ScSnMoO6 (P42nm); ML-PBEsol+U; max. shear d coefficient: 2.5 pC/N
monoclinic HgBeS₂ (Cm); ML-r2SCAN+rVV10 and r2SCAN; max. shear d coefficient: 12 pC/N